Estimates from a network trained on simulations for materials that may not exist (not simulated directly).

compound, space group, case, method, remark, result
Rb2Ag2NpS4, C2/m, "neutral Np vacancy, Np-rich", ML-r2SCAN+rVV10, -, defect formation enthalpy ΔHf 7.50 eV
NaMnF4, "Pca21, No. 29", -, ML-r2SCAN, -, modulus of elasticity in shear 23.9 GPa
NbCrC, "Amm2, No. 38", -, ML-r2SCAN, -, E_form -0.24 eV/atom
Sc3Cu2Ge3 (010), "Cmcm, No. 63", -, ML-r2SCAN, -, work function 3.56 eV
LaPdIn5, "P4/mmm, No. 123", "neutral palladium vacancy (VPd), palladium-rich environment", ML-r2SCAN, -, defect formation enthalpy ΔHf 1.93 eV
YRhO2Se, "P21/m, No. 11", oxygen vacancy (VO), ML-DD-RSH-CAM, further charges may be stable, (0/+) charge transition level above the VBM 0.77 eV
Ba4Sr5Ca4Mg3Sn6, "R3m, No. 160", -, ML-r2SCAN, -, predicted band gap Eg 0.00 eV
MgZrF6, "R-3, No. 148", -, ML-r2SCAN, -, effective hole mass 10.1 m₀